Rough figures, taken from calculations and perturbed at random

zinc-blende SiGe, Ge vacancy beside B substituting for Si, an ordered alloy by approximate HSE06 (remark: B_Si–v_Ge(0) can rearrange into a lower defect; B_Si(-1) can rearrange into a lower defect; v_Ge(0) can rearrange into a lower defect) => binding energy with pair and constituents neutral 0.2 eV
bixbyite In2O3 in Ia-3, Mo on In's site next to Si on In's site by approximate HSE06 => binding energy (positive if they attract) (Mo_In(+1) + Si_In(+1) → Mo_In–Si_In(+2)) 0.02 eV
α-quartz SiO2, first-neighbour pair formed by the B-on-Si substitution and the O vacancy by approximate HSE06 => E_B (neutral) 3.25 eV
β-Si3N4, Ge_Si-V_N complex by approximate HSE06 => neutral complex dissociation energy 1.11 eV
crystalline InGaZnO4, with Ga and Zn ordered in rows, N on O's site next to Zn on Ga's site by approximate HSE06 => neutral binding energy 0.45 eV
α-Al2O3, vacant aluminum site beside hafnium in place of one aluminum atom by approximate HSE06 => CBM-referenced depth of ε(-2/-3) 0.31 eV
c-Si, vacancy of Si next to interstitial Li by approximate HSE06 (remark: the atom fills the vacancy; the host may rearrange around v_Si(-2)) => binding energy (attraction positive) for v_Si(-2) + Li_i(+1) → v_Si–Li_i(-1) 1.19 eV
monoclinic HfO2, nearest-neighbour configuration of the O monovacancy and W substituting for Hf by approximate HSE06 (remark: some electrons of W_Hf–v_O(-3) may be the host's own) => thermodynamic -2/-3 level above the valence band 4.93 eV
C in Fd-3m, nearest-neighbor pair of sulfur replacing a carbon atom and oxygen at a carbon site by approximate HSE06 (remark: O_C–S_C(0) has rearranged away from the named sites; O_C–S_C(-1) has rearranged away from the named sites) => transition level below conduction band (0/-1) 1.28 eV
4H-SiC, single C vacancy as a nearest neighbour of the B-on-Si substitution by approximate HSE06 => energy lowering upon pairing, B_Si(-1) + v_C(0) → B_Si–v_C(-1) 1.06 eV
MoS2 in P63/mmc, Al atom at an interstitial site with charge +1, bulk 2H by approximate r2SCAN => hopping barrier for long-range diffusion (within the (0 0 1) plane) 1.21 eV
bixbyite Sc2O3, +5 state of P(i) by approximate HSE06 (remark: r2SCAN's barrier changed by -0.66 eV from the smaller supercell to the larger, so it may not be converged in the cell's size) => rate-limiting migration barrier (in all three dimensions) 2.07 eV
HfZrO4 in Pc, nearest-neighbour pair of substitutional Ga on the Hf site and the La_Zr substitutional defect, an ordered alloy by approximate HSE06 (remark: some electrons of Ga_Hf–La_Zr(-4) may be the host's own; the host may rearrange around Ga_Hf–La_Zr(-4)) => transition level above valence band (-2/-4) 5.3 eV
hafnon, HfSiO4, N substituting for O as a nearest neighbour of substitutional La on the Hf site by approximate HSE06 => neutral binding energy 1.65 eV
wurtzite GaN, V_N defect in the first coordination shell of As occupying one N site by approximate HSE06 => transition level above valence band (+1/0) 2.64 eV
zinc-blende InP, Be on the In sublattice and Sn substituting for In side by side by approximate HSE06 => binding energy for E_F pinned at the valence band's top 0.45 eV
β-Ga2O3, nearest-neighbor pair of a zirconium atom occupying a gallium site and nitrogen on the oxygen site by approximate HSE06 (remark: N_O–Zr_Ga(+5) may not be converged; the host may rearrange around N_O–Zr_Ga(+5)) => pair binding energy for a Fermi level at the host's own trapped hole's level -2.26 eV
ZnS in F-43m, Ta in interstitial configuration [+2], zinc-blende, unpaired electrons: 3 by approximate HSE06 (remark: If the spin changes on the way, to 1 unpaired electrons, the barrier in r2SCAN could be as low as 1.21 eV; If the spin changes on the way, to 1 unpaired electrons, the barrier in HSE06 could be as low as 1.48 eV) => migration barrier (in all three dimensions) 1.49 eV
wurtzite AlN in P63mc, first-neighbour pair formed by one Si atom in place of a host Al atom and a single Be atom replacing Al by approximate HSE06 => +1/0 level, VBM-referenced 1.02 eV
GaP in F-43m, Zn in interstitial configuration in charge state +2, zinc-blende by approximate HSE06 => kinetic barrier to long-range diffusion (in all three dimensions) 0.4 eV
cubic Y2O3 in Ia-3, 1NN complex of an interstitial O atom with O at an interstitial site by approximate HSE06 (remark: O_i–O_i(-4) is lower with its parts further apart) => binding energy (positive if they attract) (O_i(-2) + O_i(-2) → O_i–O_i(-4)) -1.58 eV
BeO in P63mc, helium migration by the interstitial mechanism, wurtzite, charge 0 by approximate r2SCAN => kinetic barrier to long-range diffusion (along [0 0 1]) 1.94 eV
WS2 in P63/mmc, Se_S with a neighbouring V_S carrying total charge 0, bulk 2H by approximate r2SCAN (remark: At the highest saddle the closed shell isn't the lowest electronic state; If the spin changes on the way, to 2 unpaired electrons, the barrier in r2SCAN could be as low as 3.18 eV; If the spin changes on the way, to 2 unpaired electrons, the barrier in HSE06 could be as low as 3.23 eV) => migration barrier (within the (0 0 1) plane) 3.26 eV
Cu2O in Pn-3m, migration of interstitial H, cuprite, charge -1 by approximate r2SCAN (remark: The lowest form's or the saddle's largest moves, in the smaller cell and then in HSE06, add up to over 0.8 Å, so HSE06's value is less sure) => migration enthalpy (in all three dimensions) 0.14 eV